## BP (110)/CaP (10-10) junction
ML-r2SCAN+rVV10 results
remark: this method failed a lab check
work of separation: 1.60 J/m^2

## hexagonal C (0001)/B (10-11) junction
ML-r2SCAN+rVV10 results
remark: this method failed a lab check
work of separation: 0.52 J/m^2

## Ba4As2O (001)/ZnP2 (001) junction
ML-r2SCAN+rVV10 results
remark: this method failed a lab check
work of separation: 0.79 J/m^2

## AlN (11-20)/BaS3 (101) junction
ML-r2SCAN+rVV10 results
remark: this method failed a lab check
work of separation: 0.81 J/m^2

## TbHg (110)/TeO3 (01-12) junction
ML-r2SCAN+rVV10 results
remark: this method failed a lab check
work of separation: 5.73 J/m^2

## NbB2 (11-20)/TlBiS2 (10-14) junction, fit 2
ML-r2SCAN+rVV10 results
remark: this method failed a lab check
work of separation: 1.70 J/m^2

## AgAlS2 (101)/InGaO3 (0001) junction
ML-r2SCAN+rVV10 results
remark: this method failed a lab check
work of separation: 1.38 J/m^2

## BaMgF4 (010)/Cu2ZnSiTe4 (001) junction
ML-r2SCAN+rVV10 results
remark: this method failed a lab check
work of separation: 0.36 J/m^2

## HfTe3 (001)/Ge (110) junction
ML-r2SCAN+rVV10 results
remark: this method failed a lab check
work of separation: 0.61 J/m^2

## P42/mnm SnO2(100) on Fm-3m CdO(100)
ML-r2SCAN+rVV10 results
remark: this method failed a lab check
work of separation: 0.90 J/m^2

## KBr (100)/YCuS2 (100) junction
ML-r2SCAN+rVV10 results
remark: this method failed a lab check
work of separation: 0.33 J/m^2

## Im-3m Li(111) on Fd-3m LaMg2(111)
ML-r2SCAN+rVV10 results
remark: this method failed a lab check
work of separation: 1.28 J/m^2

## MoSi2 (001)/Ca (111) junction
ML-r2SCAN+rVV10 results
remark: this method failed a lab check
work of separation: 2.57 J/m^2

## TaAs (001)/BaB2Se6 (001) junction
ML-r2SCAN+rVV10 results
remark: this method failed a lab check
work of separation: 2.61 J/m^2

## Amm2 BaTiO3(010) on Fm-3m Cu(110), fit 2
ML-r2SCAN+rVV10 results
remark: this method failed a lab check
work of separation: 1.29 J/m^2

## P-6m2 WC(10-10) on F-43m AlAs(110), fit 2
ML-r2SCAN+rVV10 results
remark: this method failed a lab check
work of separation: 1.84 J/m^2

## KrF2 (101)/Ba2SnO4 (001) junction
ML-r2SCAN+rVV10 results
remark: this method failed a lab check
work of separation: 0.74 J/m^2

## Im-3m Na(100) on P4/mmm BaNb4O6(001)
ML-r2SCAN+rVV10 results
remark: this method failed a lab check
work of separation: 1.01 J/m^2

## CuGaO2 (01-12)/Mg3NF3 (100) junction, fit 2
ML-r2SCAN+rVV10 results
remark: this method failed a lab check
work of separation: 1.46 J/m^2

## Pnma TiSi(001) on I4/mmm Bi2O2Se(103)
ML-r2SCAN+rVV10 results
remark: this method failed a lab check
work of separation: 1.68 J/m^2

## I4/mcm Mo5Si3(101) on I4/mcm Ta5Si3(110)
ML-r2SCAN+rVV10 results
remark: this method failed a lab check
work of separation: 5.12 J/m^2

## LaBO3 (101)/BaSnO3 (100) junction
ML-r2SCAN+rVV10 results
remark: this method failed a lab check
work of separation: 1.49 J/m^2

## IrO2 (100)/LuNbO4 (110) junction
ML-r2SCAN+rVV10 results
remark: this method failed a lab check
work of separation: 1.54 J/m^2

## Zr (10-11)/Cu6Sn5 (001) junction
ML-r2SCAN+rVV10 results
remark: this method failed a lab check
work of separation: 3.17 J/m^2

## CuAu (001)/cubic CdS (110) junction
ML-r2SCAN+rVV10 results
remark: this method failed a lab check
work of separation: 1.61 J/m^2

## YPd3 (110)/AlF3 (10-11) junction
ML-r2SCAN+rVV10 results
remark: this method failed a lab check
work of separation: 1.08 J/m^2

## TiRe (110)/AlP (110) junction, fit 3
ML-r2SCAN+rVV10 results
remark: this method failed a lab check
work of separation: 3.19 J/m^2

## P63/mmc Mg(0001) on P-31m SrSb2O6(11-20), fit 3
ML-r2SCAN+rVV10 results
remark: this method failed a lab check
work of separation: 3.37 J/m^2

## P63/mcm Sc5Si3(10-10) on P63/mcm Nb5N6(10-10)
ML-r2SCAN+rVV10 results
remark: this method failed a lab check
work of separation: 3.84 J/m^2

## Al (111)/AgGaSe2 (101) junction
ML-r2SCAN+rVV10 results
remark: this method failed a lab check
work of separation: 0.89 J/m^2

## ZnSnF6 (01-12)/TaAl2 (10-12) [P6/mmm] junction
ML-r2SCAN+rVV10 results
remark: this method failed a lab check
work of separation: 1.98 J/m^2

## BaHfN2 (001)/Cu2O (110) junction, fit 2
ML-r2SCAN+rVV10 results
remark: this method failed a lab check
work of separation: 1.90 J/m^2